Estimated by a model fitted to DFT

SiO2 in P3221, P migration by the interstitial mechanism, α-quartz, charge +5 by ML-HSE06 → migration barrier 1.91 eV
cubic CaF₂ in Fm3̄m, Be incorporated on the Ca sublattice next to an interstitial Cr atom by ML-predicted HSE06 (remark: shallow levels aren't counted) → (+3/+4) level relative to the valence band maximum 0.28 eV
4H-SiC in P6₃mc, Ga incorporated on the Si sublattice next to Ge incorporated on the C sublattice by surrogate HSE06 → E_b (neutral defects, positive = bound) 0.85 eV
monoclinic ZrO₂ in P2₁/c, As diffusing interstitially, q=+1 by surrogate r²SCAN → migration barrier 2.76 eV
alpha-Al₂O₃ in R3̄c, P incorporated on the O sublattice next to P incorporated on the O sublattice by ML-estimated HSE06 → E_b ((P_O–P_O)•••• formed from P_O•• + P_O••, positive = bound) 2.34 eV
bixbyite Sc₂O₃, Y incorporated on the Sc sublattice next to an interstitial vanadium atom by surrogate HSE06 (remark: shallow levels aren't counted) → (+2/+3) level relative to the valence band maximum 2.34 eV
rutile SnO₂, Sr incorporated on the Sn sublattice next to an interstitial C atom by estimated HSE06 → E_b ((Sr_Sn–Cᵢ)•• formed from Sr_Sn′′ + Cᵢ••••, positive = bound) 4.14 eV
rutile TiO₂ in P4₂/mnm, Ta diffusing interstitially, q=+5 by surrogate r²SCAN → migration barrier 1.34 eV
wurtzite AlN in P63mc, Al on N's site next to Fe on Al's site by surrogate HSE06 → E_b ((Al_N–Fe_Al)• formed from Al_N• + Fe_Al×, positive = bound) 2.74 eV
bixbyite In₂O₃ in Ia3̄, Ti incorporated on the In sublattice next to W incorporated on the In sublattice by ML-predicted HSE06 → E_b ((Ti_In–W_In)•••• formed from Ti_In• + W_In•••, positive = bound) -0.75 eV
monoclinic HfO₂, Si incorporated on the O sublattice next to the O self-interstitial by estimated HSE06 (remark: shallow levels aren't counted) → (+4/+6) level relative to the valence band maximum 0.8 eV
rhombohedral LaAlO3 in R-3c, Ga on La's site next to interstitial Co by estimated HSE06 (remark: shallow levels aren't counted) → (+2/+3) level relative to the valence band maximum 1.25 eV
zincblende ZnTe in F4̄3m, Cr diffusing interstitially, q=0 by surrogate r²SCAN → migration barrier 0.72 eV
zircon-type ZrSiO₄ in I4₁/amd, As diffusing interstitially, q=-1 by ML-predicted r²SCAN → migration barrier 0.63 eV
diamond cubic Si in Fd3̄m, substitutional Pd atom next to an interstitial Cr atom by estimated HSE06 → E_b (Fermi energy at the conduction band edge, positive = bound) 1.35 eV
B3 AlAs, Nb incorporated on the Al sublattice next to an interstitial Be atom by surrogate HSE06 → E_b (neutral defects, positive = bound) 0.65 eV
GeO2 in P42/mnm, Fe migration by the vacancy mechanism, rutile, on Ge's site, paired with a vacancy of Ge, charge -3 by ML-HSE06 → migration barrier 2.82 eV
hexagonal BN in P6₃/mmc, Cr diffusing interstitially, q=+1 by surrogate HSE06 → migration barrier 0.24 eV
MgO in Fm-3m, Cl on O's site next to F on O's site by surrogate HSE06 → E_b (Fermi energy at mid-gap, positive = bound) -0.3 eV
C in Fd-3m, O on C's site next to interstitial Na by surrogate HSE06 → E_b ((O_C–Naᵢ)• formed from O_C× + Naᵢ•, positive = bound) 1.48 eV
monoclinic ordered Hf₀.₅Zr₀.₅O₂ in Pc, K incorporated on the Zr sublattice next to an interstitial H atom, chemically ordered alloy by ML-estimated HSE06 → E_b (neutral defects, positive = bound) 4.78 eV
molybdenite (MoS₂) in P6₃/mmc, P incorporated on the S sublattice next to an interstitial Na atom by ML-HSE06 → E_b ((P_S–Naᵢ)× formed from P_S′ + Naᵢ•, positive = bound) 0.55 eV
zinc-blende InP in F-43m, B on In's site next to Ga on P's site by ML-predicted HSE06 (remark: shallow levels aren't counted) → (-2/-1) level's depth below the conduction band minimum 0.1 eV